Estimated by a model fitted to DFT

ML-r²SCAN+rVV10 gives I41/amd Sn(101) on Pnma CaH2(100) (remark: this method failed a lab check: work of separation) a work of separation of 0.72 J/m2.
ML-r²SCAN+rVV10 gives the anti-CdI2-structured Nb2C(01−12)–Sc(0001) interface (remark: this method has passed no lab check, and failed one on pairs that react) a work of separation of 3.31 J/m2.
ML-r²SCAN+rVV10 predicts that Rh(001) on WO2(100) (tugarinovite structure) (remark: this method has passed no lab check, and failed one on pairs that react) has a work of separation of 2.41 J/m2.
ML-r²SCAN+rVV10 predicts that Rh(100) with a Co2FeAl(111) overlayer has a work of separation of 4.9 J/m2.
ML-r²SCAN+rVV10 predicts that Pm-3m NdCd(111) on Fm-3m YB12(111) has a work of separation of 3.75 J/m2.
ML-r²SCAN+rVV10 predicts that LaMg3(111) with an AlB2(0001) overlayer has a work of separation of 3.35 J/m2.
ML-r²SCAN+rVV10 predicts that CdAs2O6(10-11) with a Nb2Se(100) overlayer (remark: this method failed a lab check: work of separation) has a work of separation of 2.32 J/m2.
ML-r²SCAN+rVV10 gives NbAs(001) with a SrTl(100) overlayer a work of separation of 2.68 J/m2.
ML-r²SCAN+rVV10 predicts that P63/mmc NbSe2(0001) on F-43m ZnTe(110) (remark: this method failed a lab check: work of separation) has a work of separation of 0.25 J/m2.
ML-r²SCAN+rVV10 gives Ir(111) with a ZrMo2(111) overlayer a work of separation of 6.28 J/m2.
ML-r²SCAN+rVV10 predicts that cubic GeTe(100) with a Ca2AsI(10-14) overlayer has a work of separation of 0.57 J/m2.
ML-r²SCAN+rVV10 gives HfS2(0001) with a ScAl3(111) overlayer (remark: this method failed a lab check: work of separation) a work of separation of 0.73 J/m2.